# Approximate values from a learned model

amorphous 25.6Al<sub>2</sub>O<sub>3</sub>·49.6SiO<sub>2</sub>·13.5Ta<sub>2</sub>O<sub>5</sub>·11.3La<sub>2</sub>O<sub>3</sub> was studied in an ML model of a learned potential, where its mass density (ρ) equals 4.19 g/cm^3.